Surrogate-model predictions

According to estimated r2SCAN+rVV10, TlBiTe₂(0001) with a hexagonal La(0001) overlayer (remark: this method failed a lab check: work of separation) has an ideal work of separation (W_sep) of 1.47 J/m^2.
At the estimated r2SCAN+rVV10 level, FeNi(100) with a Mo₅Si₃(110) overlayer shows an ideal work of separation (W_sep) of 4.78 J/m^2.
According to estimated r2SCAN+rVV10, Bi₂Sn₂O₇(110) with a rhombohedral LaAlO₃(11-20) overlayer has an ideal work of separation (W_sep) of 1.06 J/m^2.
According to estimated r2SCAN+rVV10, TiAl(001) with a Nb₅B₆(010) overlayer has an ideal work of separation (W_sep) of 4.48 J/m^2.
At the estimated r2SCAN+rVV10 level, Pm-3m Sr3SnO(100) on P42/nmc ZrO2(001) (remark: this method failed a lab check: work of separation) shows an ideal work of separation (W_sep) of 1.78 J/m^2.
At the estimated r2SCAN+rVV10 level, MgPd(110) with a Pa(110) overlayer shows an ideal work of separation (W_sep) of 2.84 J/m^2.
According to estimated r2SCAN+rVV10, R-3m As(0001) on I4/mcm CuAl2(211) has an ideal work of separation (W_sep) of 0.87 J/m^2.
At the estimated r2SCAN+rVV10 level, BaI₂(001) with a RbO(011) overlayer shows an ideal work of separation (W_sep) of 0.39 J/m^2.
At the estimated r2SCAN+rVV10 level, CuGaS₂(101) with an YZn(110) overlayer (remark: this method failed a lab check: work of separation) shows an ideal work of separation (W_sep) of 1.98 J/m^2.
At the estimated r2SCAN+rVV10 level, AlAs(110) with an InGaAs₂(112) [zincblende (110)] overlayer shows an ideal work of separation (W_sep) of 1.73 J/m^2.
At the estimated r2SCAN+rVV10 level, β-W(110) with a hexagonal C(0001) overlayer shows an ideal work of separation (W_sep) of 1.1 J/m^2.
According to estimated r2SCAN+rVV10, ZrMo₂(110) with a HfB₂(10-11) overlayer has an ideal work of separation (W_sep) of 4.53 J/m^2.
At the estimated r2SCAN+rVV10 level, ZrB₂(10-11) with a Mo₃Ge(110) overlayer shows an ideal work of separation (W_sep) of 4.39 J/m^2.
At the estimated r2SCAN+rVV10 level, P-6m2 WC(11-20) on F-43m CuI(110) (remark: this method failed a lab check: work of separation) shows an ideal work of separation (W_sep) of 1.52 J/m^2.
According to estimated r2SCAN+rVV10, HfSe₂(0001) with a V₂AlC(0001) overlayer (remark: this method failed a lab check: work of separation) has an ideal work of separation (W_sep) of 1.68 J/m^2.
At the estimated r2SCAN+rVV10 level, a Sc(0001) coating on PbWO₄(101) (scheelite type) (remark: this method failed a lab check: a work of adhesion's change between two substrates) shows a separation work of 2.48 J/m^2.
According to estimated r2SCAN+rVV10, InGaP₂(100) [zincblende (110)] with an In(101) overlayer (remark: this method failed a lab check: work of separation) has an ideal work of separation (W_sep) of 0.85 J/m^2.
According to estimated r2SCAN+rVV10, BAs(100) with an AgCd₂GaS₄(100) overlayer has an ideal work of separation (W_sep) of 1.23 J/m^2.
According to estimated r2SCAN+rVV10, HfRu(100) with a MgPd(110) overlayer has an ideal work of separation (W_sep) of 3.26 J/m^2.
At the estimated r2SCAN+rVV10 level, Hf₃AlN(001) with a CoSi(110) overlayer shows an ideal work of separation (W_sep) of 3.31 J/m^2.
According to estimated r2SCAN+rVV10, WC(11-20) with a Ti₃Al(20-21) overlayer has an ideal work of separation (W_sep) of 5.51 J/m^2.
At the estimated r2SCAN+rVV10 level, Fd-3m LaNi2(110) on P42/mnm RuO2(110) shows an ideal work of separation (W_sep) of 3.7 J/m^2.
According to estimated r2SCAN+rVV10, Rh₂O₃(100) with a rhombohedral LaAlO₃(01-12) overlayer has an ideal work of separation (W_sep) of 2.03 J/m^2.
At the estimated r2SCAN+rVV10 level, SnSe(111) [Cmcm] with a Ni₃Sn₄(001) overlayer (remark: this method failed a lab check: work of separation) shows an ideal work of separation (W_sep) of 1.01 J/m^2.